Crystal, Space group, Theory, C_abs/V of a small sphere in water (700–1350 nm) [μm²/μm³]
Ca3NiV8, R-3m, ML-r2SCAN, 4.52
Nb3As2, P4/m, ML-r2SCAN, 4.57
Ca₂Pd₄MgSb₃, "P4̄m2, No. 115", ML-r2SCAN, 7.79
tin triphosphide, "Cmcm, No. 63", ML-r²SCAN+rVV10, 5.38
In₃Tl₅, "Cmcm, No. 63", ML-r2SCAN, 1.66
Ru₃NbIn₂, "P4/mmm, No. 123", ML-r2SCAN, 3.74
Tc₂MnSi, "Fm3̄m, No. 225", ML-r2SCAN, 3.62
Ba₂ScPt₄Ag₃, "Cmcm, No. 63", ML-r2SCAN, 6.19
Ga6PtZn5, Cmmm, ML-r2SCAN, 2.09
CaInCu₁₅Hg₂S₁₃, "P4/mmm, No. 123", ML-r2SCAN, 6.20
Sr₁₁Zn₃Cu₂Ni₂Ge₃, "P6̄2m, No. 189", ML-r2SCAN, 7.34
HfW₂Re, "Fm3̄m, No. 225", ML-r2SCAN, 4.33
Nb₄MoC₂B, "P6̄m2, No. 187", ML-r2SCAN, 4.12
Ta₆Pd₂₃Ge, "Fm3̄m, No. 225", ML-r2SCAN, 3.21
Mg₃ScS₄, "Cmmm, No. 65", ML-r2SCAN, 17.7
Sc₄RuRhCu₂, "P1, No. 1", ML-r2SCAN, 6.48
Y₂Ba₂SiC, "Immm, No. 71", ML-r2SCAN, 7.31
HO₈, "I4/mmm, No. 139", ML-r2SCAN, 15.1
Dy₂NbSi₂AgS₂, "Amm2, No. 38", ML-r2SCAN, 5.62
Ta₅Si₂C₃, "R3̄m, No. 166", ML-r2SCAN, 4.14
Sr₃YIn₅Si₃Ag₃, "Pmm2, No. 25", ML-r2SCAN, 5.15
Mg₂Co₄CuSb, "R3̄m, No. 166", ML-r2SCAN, 5.09
Hf₇Cu₂Sn₂, "Imm2, No. 44", ML-r2SCAN, 5.97
AgMg3Ga4, C2/m, ML-r2SCAN, 2.14
ZrY₂As₃, "C2/m, No. 12", ML-r2SCAN, 9.3
Zr₆Ta₂Al₃Ru₁₀Pt, "P4/mmm, No. 123", ML-r2SCAN, 3.81
Ti₄NiC₃, "P6₃/mmc, No. 194", ML-r2SCAN, 4.79
Nb₂Fe₃Pd₃, "Pmmm, No. 47", ML-r2SCAN, 2.85
ZrMo₂Be₂C₄, "R3̄m, No. 166", ML-r2SCAN, 5.46
Y₇Co₁₉Cu₃, "P6̄2m, No. 189", ML-r2SCAN, 4.43
In6Cu2Re9Rh3, I-4m2, ML-r2SCAN, 3.21
AuInTaTe3, Cmcm, ML-r²SCAN+rVV10, 4.38